Compound	Functional	Remark	Unrelaxed interfacial separation energy per unit area [J/m^2]
interface between Mo$_3$Sn and SiO$_2$	ML-r²SCAN	a learned potential made the glass	0.28
interface between crystalline TaZr and ZrO$_2$	ML-r²SCAN	a learned potential made the glass	4.05
interface between crystalline MgN and HfSiO$_4$, with 7 O/nm² at the interface	ML-r²SCAN	a learned potential made the glass	2.65
interface between AgTi and ZrO$_2$, with 7 O/nm² at the interface	ML-r²SCAN	a learned potential made the glass	3.90